crystal & functional & remark & electron Schottky barrier [eV] \\
\hline
ZrNi$_{2}$Si$_{2}$/GaN(10$\bar{1}$0) Schottky contact & ML-r2SCAN with HSE06 band edges & this method failed a lab check & 0.70 \\